Calculated results with some random noise added

## monoclinic gallium oxide, defect pair of a nitrogen atom occupying an oxygen lattice site and a missing oxygen atom (NO–VO)
approximate HSE06 hybrid DFT results
complex binding energy for N_O′ + V_O^{×} → (N_O–V_O)′ (isolated defects minus complex): 0.14 eV

## gallium phosphide, defect pair of a nitrogen atom occupying a phosphorus lattice site and a missing gallium atom (NP–VGa)
approximate HSE06 hybrid DFT results
remark: N_P–v_Ga(+1) can rearrange into a lower defect; the host may rearrange around N_P–v_Ga(+1); N_P–v_Ga can rearrange into a lower defect; at or just beyond a band edge in HSE06
(+1/0) donor level above the valence band: 0.46 eV

## hafnium silicate in I41/amd, #141, defect pair of a fluorine atom occupying an oxygen lattice site and a titanium atom occupying a hafnium lattice site (FO–TiHf)
approximate HSE06 hybrid DFT results
remark: some electrons of F_O–Ti_Hf(-4) may be the host's own
(-3/-4) transition level above the valence band: 7.04 eV

## monoclinic ZrO2 in P21/c, Cl on O's site next to N on O's site
approximate HSE06 hybrid DFT results
remark: at or just beyond a band edge in HSE06
(-1/-2) double acceptor level above the valence band: 5.08 eV

## silicon, defect pair of substitutional antimony and substitutional zinc (SbSi–ZnSi)
approximate HSE06 hybrid DFT results
complex binding energy for Sb_Si^{•} + Zn_Si′ → (Sb_Si–Zn_Si)^{×} (isolated defects minus complex): 0.62 eV

## cadmium telluride, arsenic hopping between interstitial positions, 1- charge state
approximate r2SCAN meta-GGA results
migration barrier for 3D diffusion: 0.46 eV

## cubic diamond (carbon), defect pair of substitutional tin and the carbon self-interstitial (Sn_C–C_i)
approximate HSE06 hybrid DFT results
remark: Sn_C–C_i(+2) may not be converged; Sn_C–C_i(+1) may not be converged; at or just beyond a band edge in HSE06
(+2/+1) double donor level above the valence band: -0.45 eV

## gallium arsenide, defect pair of a silicon atom occupying a gallium lattice site and a missing arsenic atom (SiGa–VAs)
approximate HSE06 hybrid DFT results
remark: Si_Ga–v_As(-1) can rearrange into a lower defect; Si_Ga–v_As can rearrange into a lower defect
acceptor ionization energy (0/-1): 1.75 eV

## 4H-silicon carbide, defect pair of a fluorine atom occupying a carbon lattice site and a phosphorus atom occupying a silicon lattice site (FC–PSi)
approximate HSE06 hybrid DFT results
(+2/+1) double donor level above the valence band: 2.27 eV

## 2H-tungsten diselenide, defect pair of a chlorine atom occupying a selenium lattice site and a chlorine atom occupying a selenium lattice site (ClSe–ClSe)
approximate HSE06 hybrid DFT results
acceptor ionization energy (0/-1): 1.31 eV

## argutite (germanium dioxide), defect pair of an aluminum atom occupying a germanium lattice site and an antimony atom occupying a germanium lattice site (AlGe–SbGe)
approximate HSE06 hybrid DFT results
complex binding energy for EF at the CBM (isolated defects minus complex): 0.14 eV

## rocksalt zirconium nitride, zirconium-vacancy-assisted migration of zirconium-site titanium
approximate r2SCAN meta-GGA results
remark: The lowest form has the vacancy as far from the guest as the definition allows, so they may repel, and be kept together only by the definition
migration barrier for 3D diffusion: 3.62 eV

## ordered zincblende InGaAs2, potassium hopping between interstitial positions, 1+ charge state
approximate r2SCAN meta-GGA results
migration barrier for 3D diffusion: 1.42 eV

## α-Al2O3 in R-3c, C on Al's site next to Ge on Al's site
approximate HSE06 hybrid DFT results
remark: C_Al–Ge_Al(-3) has rearranged away from the named sites; the host may rearrange around C_Al–Ge_Al(-3); the host may rearrange around C_Al(-2)
complex binding energy for C_Al′′ + Ge_Al′ → (C_Al–Ge_Al)′′′ (isolated defects minus complex): 1.77 eV

## monoclinic HfO2 in P21/c, Sr on Hf's site next to W on Hf's site
approximate HSE06 hybrid DFT results
complex binding energy for Sr_Hf′′ + W_Hf^{••} → (Sr_Hf–W_Hf)^{×} (isolated defects minus complex): 1.11 eV

## aluminum nitride, carbon hopping between interstitial positions, 2- charge state
approximate r2SCAN meta-GGA results
remark: In r2SCAN a form with the displaced host atom further from the guest, or the host further rearranged, lies up to 0.1 eV below the lowest compact form
migration barrier for 3D diffusion: 1.26 eV

## Ni in Fm-3m, Ta migration by the vacancy mechanism, fcc, on Ni's site, paired with a vacancy of Ni
approximate r2SCAN meta-GGA results
migration barrier for 3D diffusion: 1.03 eV

## hexagonal boron nitride, defect pair of a carbon atom occupying a nitrogen lattice site and a carbon atom occupying a nitrogen lattice site (CN–CN)
approximate HSE06 hybrid DFT results
complex binding energy for C_N^{×} + C_N^{•} → (C_N–C_N)^{•} (isolated defects minus complex): 0.34 eV

## β-silicon nitride, interstitial oxygen (O_i)
approximate HSE06 hybrid DFT results
donor ionization energy (+1/0): 5.72 eV

## magnesium oxide, defect pair of a lithium atom occupying a magnesium lattice site and a nitrogen atom occupying an oxygen lattice site (LiMg–NO)
approximate HSE06 hybrid DFT results
(+3/0) transition level above the valence band: 1.34 eV

## IGZO in P2/m, #10, oxygen–zinc divacancy (VO–VZn), ordered arrangement of the alloy atoms
approximate HSE06 hybrid DFT results
remark: the host may rearrange around v_Zn(0)
complex binding energy for V_O^{••} + V_Zn^{×} → (V_O–V_Zn)^{••} (isolated defects minus complex): 0.67 eV

## cubic Y2O3 in Ia-3, Si on Y's site next to a vacancy of Y
approximate HSE06 hybrid DFT results
remark: the host may rearrange around Si_Y–v_Y(+1)
complex binding energy for Si_Y^{•} + V_Y^{×} → (Si_Y–V_Y)^{•} (isolated defects minus complex): 1.75 eV

## Y3Al5O12 in Ia-3d, Zn migration by the interstitial mechanism, garnet, charge +2
approximate r2SCAN meta-GGA results
migration barrier for 3D diffusion: 0.92 eV

## sinoite (disilicon dinitride oxide), defect pair of a phosphorus atom occupying a silicon lattice site and a phosphorus atom occupying a silicon lattice site (PSi–PSi)
approximate HSE06 hybrid DFT results
complex binding energy for P_Si′ + P_Si′ → (P_Si–P_Si)′′ (isolated defects minus complex): -0.08 eV